Surrogate-model predictions

Cmcm CrB(010) on Pnma SnSe(100) / ML-predicted r2SCAN+rVV10 (remark: this method failed a lab check: work of separation) / interface separation energy: 2.05 J m-2
P6/mmm ZrB2(10-11) on P-3m1 SrMg2N2(0001) / ML-predicted r2SCAN+rVV10 (remark: this method failed a lab check: work of separation) / interface separation energy: 1.4 J m-2
tetragonal HfO2(100) with an YB6(110) overlayer / ML-predicted r2SCAN+rVV10 (remark: this method failed a lab check: work of separation) / interface separation energy: 1.57 J m-2
V3B4(001) with a NbPd3(101) overlayer / ML-predicted r2SCAN+rVV10 / interface separation energy: 4.7 J m-2
CuGaSe2(110) with a bcc W(110) overlayer / ML-predicted r2SCAN+rVV10 (remark: this method failed a lab check: work of separation) / interface separation energy: 2.49 J m-2
HfTe3(001) with a Cu6Sn5(001) overlayer / ML-predicted r2SCAN+rVV10 / interface separation energy: 0.8 J m-2
Sr2Si(001) with a Ni(111) overlayer / ML-predicted r2SCAN+rVV10 (remark: this method failed a lab check: work of separation) / interface separation energy: 2.17 J m-2
Ba3Nb2O8(01-12) with an Au(110) overlayer / ML-predicted r2SCAN+rVV10 (remark: this method failed a lab check: work of separation) / interface separation energy: 0.66 J m-2